Machine-learning estimates, not calculations

Calculations on a Pnma gadolinium aluminate (001)/F-43m ScNiSb(110) stack with ML-estimated r²SCAN+rVV10 yield an ideal work of separation of 1.18 J m-2.
With ML-estimated r²SCAN+rVV10, we obtain for Pm-3m MgAg(100) on Pnma BaI2(100) (remark: this method failed a lab check: work of separation) an ideal work of separation of 0.37 J m-2.
Calculations on P-421c Pd4Se(100) on I4/m Ti5Te4(100) with ML-estimated r²SCAN+rVV10 yield an ideal work of separation of 2.15 J m-2.
Calculations on F-43m InP(110) on F-43m GaSb(110) with ML-estimated r²SCAN+rVV10 yield an ideal work of separation of 1.51 J m-2.
With ML-estimated r²SCAN+rVV10, we obtain for nickel monoaluminide (110) deposited on Sr-terminated strontium zirconate (010) (remark: this method failed a lab check: a work of adhesion's change between two substrates) an ideal work of separation of 1.08 J m-2.
With ML-estimated r²SCAN+rVV10, we obtain for antimony(0001) deposited on tantalum(V) nitride (011) (remark: this method failed its lab check) an ideal work of separation of 0.48 J m-2.
Calculations on I4/mmm In(110) on P63/mmc Hf(10-11) with ML-estimated r²SCAN+rVV10 yield an ideal work of separation of 2.78 J m-2.
Calculations on a Pm-3m Sr3SnO(100)/Pnma dinickel silicide (001) stack with ML-estimated r²SCAN+rVV10 yield an ideal work of separation of 2.13 J m-2.
Calculations on sodium(110) deposited on vanadium pentoxide (001) with ML-estimated r²SCAN+rVV10 (remark: this method failed a lab check: a work of adhesion's change between two substrates) yield an ideal work of separation of 2.12 J m-2.
Calculations on a P-3c1 Mg4Ta2O9(0001)/F-43m aluminum antimonide (111)B stack with ML-estimated r²SCAN+rVV10 yield an ideal work of separation of 1.57 J m-2.
Calculations on a P6_3/mmc Zr2InN(0001)/C2/m Nb6C5(021) stack with ML-estimated r²SCAN+rVV10 yield an ideal work of separation of 3.75 J m-2.
Calculations on an I4/mmm Y2BiO2(103)/I4/mcm ditungsten boride (101) stack with ML-estimated r²SCAN+rVV10 yield an ideal work of separation of 2.28 J m-2.
Calculations on P-421c Pd4Se(100) on Fm-3m Co(100) with ML-estimated r²SCAN+rVV10 yield an ideal work of separation of 3.58 J m-2.
With ML-estimated r²SCAN+rVV10, we obtain for a R-3 Mo3Te4(10-11)/Pm-3m LaPd3(111) stack an ideal work of separation of 1.5 J m-2.
With ML-estimated r²SCAN+rVV10, we obtain for an I4/mcm pentavanadium trisilicide (110)/Fm-3m Co2MnSi(110) stack an ideal work of separation of 4.41 J m-2.
With ML-estimated r²SCAN+rVV10, we obtain for P6/mmm BaAg5(10-10) on R-3m Bi2Te3(0001) (remark: this method failed a lab check: work of separation) an ideal work of separation of 0.92 J m-2.
With ML-estimated r²SCAN+rVV10, we obtain for a P6_3/mmc beryllium(0001)/P6_3mc lead iodide (0001) stack (remark: this method failed a lab check: work of separation) an ideal work of separation of 0.18 J m-2.
Calculations on hafnium(0001) deposited on magnesium oxide (001) with ML-estimated r²SCAN+rVV10 (remark: this method failed a lab check: a work of adhesion's change between two substrates) yield an ideal work of separation of 1.18 J m-2.
Calculations on a P6_3/mmc nickel antimonide (10-10)/Cmc2_1 Ge2ON2(100) stack with ML-estimated r²SCAN+rVV10 (remark: this method failed a lab check: work of separation) yield an ideal work of separation of 1.7 J m-2.
Calculations on a Pm-3m YAg(100)/Fm-3m lanthanum monotelluride (100) stack with ML-estimated r²SCAN+rVV10 yield an ideal work of separation of 1.27 J m-2.
With ML-estimated r²SCAN+rVV10, we obtain for a R-3c indium fluoride (01-12)/Pnma lithium phosphate (110) stack an ideal work of separation of 1.24 J m-2.
With ML-estimated r²SCAN+rVV10, we obtain for a Pnma lead chloride (001)/P-3m1 CaMg2As2(0001) stack an ideal work of separation of 0.78 J m-2.
Calculations on an I-43d yttrium sesquicarbide (110)/Pm-3m barium stannate (110) stack with ML-estimated r²SCAN+rVV10 (remark: this method failed a lab check: work of separation) yield an ideal work of separation of 3.32 J m-2.
Calculations on sodium(110) deposited on V-terminated SrVO3(001) with ML-estimated r²SCAN+rVV10 (remark: this method has passed no lab check, and failed one on pairs that react) yield an ideal work of separation of 1.5 J m-2.
Calculations on a Pmmn TaNi3(010)/P-3m1 SrMg2As2(10-11) stack with ML-estimated r²SCAN+rVV10 (remark: this method failed a lab check: work of separation) yield an ideal work of separation of 2.1 J m-2.
With ML-estimated r²SCAN+rVV10, we obtain for a P6_3/mmc scandium monotelluride (10-11)/Fm-3m magnesium selenide (100) stack (remark: this method failed a lab check: work of separation) an ideal work of separation of 0.7 J m-2.
With ML-estimated r²SCAN+rVV10, we obtain for a Fm-3m copper(110)/I4_1md tantalum arsenide (103) stack an ideal work of separation of 2.36 J m-2.
Calculations on a Pm-3n niobium-tin(111)/Fm-3m ceria(111) stack with ML-estimated r²SCAN+rVV10 (remark: this method failed a lab check: work of separation) yield an ideal work of separation of 2.32 J m-2.
Calculations on nickel(111) deposited on Ti-terminated titanium diboride (0001) with ML-estimated r²SCAN+rVV10 (remark: this method has passed no lab check, and failed one on pairs that react) yield an ideal work of separation of 5.6 J m-2.
Calculations on Pm-3m FeRh(100) on P6/mmm YGa2(10-11) with ML-estimated r²SCAN+rVV10 yield an ideal work of separation of 3.05 J m-2.
Calculations on an I4/mmm indium(101)/Cmcm Sr3Sn2O7(100) stack with ML-estimated r²SCAN+rVV10 (remark: this method failed a lab check: work of separation) yield an ideal work of separation of 0.75 J m-2.
With ML-estimated r²SCAN+rVV10, we obtain for F-43m NiMnSb(110) on Fd-3m PrMg2(100) an ideal work of separation of 2.3 J m-2.